Estimates for ideal, clean interfaces

We ran ML-r2SCAN+rVV10 on Fm-3m KI(100) on Fd-3m La2Sn2O7(100) and found that its work of separation is 0.39 J/m².
We ran ML-r2SCAN+rVV10 on Pt(110) on a SmSI(0001) substrate (remark: this method failed a lab check: work of separation) and found that its work of separation is 0.76 J/m².
We ran ML-r2SCAN+rVV10 on an Al(001) coating on rutile-type MgF2(110) (remark: this method failed a lab check: a work of adhesion's change between two substrates) and found that its work of separation is 0.41 J/m².
We ran ML-r2SCAN+rVV10 on VN(100) on a CrSb(0001) substrate and found that its work of separation is 2.2 J/m².